Surrogate-model predictions

NiSi2(110) (Fm-3m) with a TmIn3(110) (Pm-3m) overlayer / ML-r2SCAN+rVV10 / work of separation W_sep 1.9 J/m2
CuAlSe2(101) (I-42d) with a Rh(110) (Fm-3m) overlayer / ML-r2SCAN+rVV10 (remark: this method failed a lab check: work of separation) / work of separation W_sep 2.3 J/m2
Cr(110) (Im-3m) with a Ru2Si(100) (Pnma) overlayer / ML-r2SCAN+rVV10 / work of separation W_sep 4.6 J/m2
RuAl(100) (Pm-3m) with a Hf3AlN(021) (Cmcm) overlayer / ML-r2SCAN+rVV10 / work of separation W_sep 6.3 J/m2
Nb3Si(110) (P42/n) with a LuMg(110) (Pm-3m) overlayer / ML-r2SCAN+rVV10 / work of separation W_sep 3 J/m2
R-3 La4Ti3O12(10-14) on Pnma CaTiO3(010) / ML-r2SCAN+rVV10 / work of separation W_sep 1.5 J/m2
Pm-3m YZn(110) on Ia-3 Mg3P2(110) / ML-r2SCAN+rVV10 (remark: this method failed a lab check: work of separation) / work of separation W_sep 1.8 J/m2
Ga2O3(01-12) (R-3c) with a SrMoO4(101) (I41/a) overlayer / ML-r2SCAN+rVV10 / work of separation W_sep 1 J/m2
SrNb4O6(001) (P4/mmm) with a TaO2(100) (P42/mnm) overlayer / ML-r2SCAN+rVV10 / work of separation W_sep 1.3 J/m2
AlAs(110) (F-43m) with a TiAl(101) (P4/mmm) overlayer / ML-r2SCAN+rVV10 (remark: this method failed a lab check: work of separation) / work of separation W_sep 1.9 J/m2
P-3m1 CaZn2As2(0001) on P2/c ScTaO4(010) / ML-r2SCAN+rVV10 / work of separation W_sep 0.7 J/m2
SrS(100) (Fm-3m) with an YbIn(100) (Pm-3m) overlayer / ML-r2SCAN+rVV10 (remark: this method failed a lab check: work of separation) / work of separation W_sep 0.7 J/m2
P-6m2 LiPd(10-10) on P-6m2 WN(10-10) / ML-r2SCAN+rVV10 / work of separation W_sep 2.1 J/m2
Au(100) (Fm-3m) with a Cr2AlC(0001) (P63/mmc) overlayer / ML-r2SCAN+rVV10 / work of separation W_sep 3.8 J/m2
AuSn4(001) (Ccce) with a TiW(111) (Fd-3m) [bcc (111)] overlayer / ML-r2SCAN+rVV10 / work of separation W_sep 3.2 J/m2
TaGe2(10-11) (P6222) with a LaCu2(0001) (P6/mmm) overlayer / ML-r2SCAN+rVV10 / work of separation W_sep 2.7 J/m2